Compound, Functional, Remark, Estimated Tauc gap [eV]
glassy Si0.57Ba0.32Bi0.11Ox, ML-r²SCAN with HSE06's shift, a learned potential made the glass; this method failed a lab check, 4.8
amorphous Al39Mg27Si22Na12 oxide, ML-r²SCAN with HSE06's shift, a learned potential made the glass; this method failed a lab check, 5.4